{"compound": "1L-MoS2/Td-WTe2 interface", "method": "ML-r2SCAN+rVV10 with HSE06 band edges", "remark": "this method failed a lab check", "Schottky barrier height for electrons [eV]": 0.52}
{"compound": "ScTi3As2", "space_group": "I4mm", "system": "(100) surface", "method": "ML-r2SCAN", "WF [eV]": 3.72}
{"compound": "Mg2In7", "space_group": "P-31m", "system": "(10-13) facet", "method": "ML-r2SCAN", "surface energy per unit area [J/m²]": 0.41}
{"compound": "Th2RbTe", "space_group": "P4/mmm", "method": "ML-r2SCAN+rVV10", "estimated Eg [eV]": 0.00}
{"compound": "ScPd2Ga/AlP(110)", "method": "ML-r2SCAN", "specific interface energy γi [J/m²]": 0.53}
{"compound": "BiNbO4", "space_group": "Cmc21", "system": "Nb on Bi's site", "method": "ML-r2SCAN+rVV10 with HSE06 band edges", "remark": "further charges may be stable", "ε(0/+) − Ev [eV]": 3.43}
{"compound": "MgSe2(100)/HfPdSn(110) interface", "method": "ML-r2SCAN+rVV10 with HSE06 band edges", "hole barrier from MgSe2 into HfPdSn [eV]": -0.96}
{"compound": "Ba5Al7Ga2GeB6", "space_group": "P4", "system": "paired Al-on-Ge and Ge-on-Al antisites, charge: 0", "method": "ML-r2SCAN", "formation energy of a close antisite pair [eV]": 0.57}
{"compound": "I41/a BaMoO4(101) on P41212 SiO2(001)", "method": "ML-r2SCAN+rVV10 with HSE06 band edges", "hole barrier from BaMoO4 into SiO2 [eV]": 0.50}
{"compound": "scheelite-type LiEuF4", "system": "(112) facet", "method": "ML-r2SCAN", "valence band maximum below the vacuum level [eV]": 7.66}
{"compound": "Nb2AlC/In2AsP(001)", "method": "ML-r2SCAN with HSE06 band edges", "remark": "this method failed a lab check", "Schottky barrier height for electrons [eV]": -0.17}
{"compound": "Sr2IrSe4", "space_group": "Pnma", "system": "V_Se× defect, Se-rich limit", "method": "ML-r2SCAN", "E_f [eV]": 1.73}
{"compound": "RbAg2PO4", "space_group": "I-42m", "method": "ML-r2SCAN", "hole effective mass mh* [m₀]": 1.32}
{"compound": "LiCl(100)/SrAu2O4(110)", "method": "ML-r2SCAN+rVV10", "remark": "this method failed a lab check", "work of separation (WoS) [J/m²]": 0.82}
{"compound": "SrZr0.25Ti0.75O3/PbSnO3 on Sr0.5Ca0.5Zr0.75Ti0.25O3(001)", "method": "an ML model of a dielectric-dependent hybrid + spin-orbit coupling", "remark": "this method failed a lab check", "hole barrier from SrZr0.25Ti0.75O3 into PbSnO3 [eV]": -0.49}
{"compound": "MgLa7Ti8O24", "space_group": "Pm", "method": "ML-r2SCAN", "bulk modulus K [GPa]": 174}
{"compound": "LaVO4", "space_group": "P2/c", "method": "ML-r2SCAN0", "formation enthalpy [eV atom⁻¹]": -3.29}
{"compound": "amorphous Hf67Zn33 oxide", "method": "ML-r2SCAN", "remark": "a learned potential made the glass", "static relative permittivity εr": 18.1}
{"compound": "Mn4GeSiC2", "space_group": "P-6m2", "method": "ML-r2SCAN", "elastic shear modulus [GPa]": 94}
{"compound": "monolayer Bi2Se3 on Al(100)", "method": "ML-r2SCAN+rVV10", "unrelaxed W_sep [J/m²]": 0.55}
{"compound": "Pm-3m TlCl(110) on P-4m2 AlInP2(100) [zincblende (110)]", "method": "ML-r2SCAN+rVV10", "remark": "this method failed a lab check", "work of separation (WoS) [J/m²]": 0.87}
{"compound": "RbPI3", "space_group": "P21/c", "system": "(11-1) surface", "method": "ML-r2SCAN+rVV10", "surface energy per unit area [J/m²]": 0.17}
{"compound": "ClSe", "space_group": "Cmce", "method": "ML-HSE06", "estimated Eg [eV]": 2.54}
{"compound": "Cu(111) deposited on ScN(100)", "method": "ML-r2SCAN+rVV10 with HSE06 band edges", "remark": "this method failed a lab check", "Schottky barrier height for electrons [eV]": -0.02}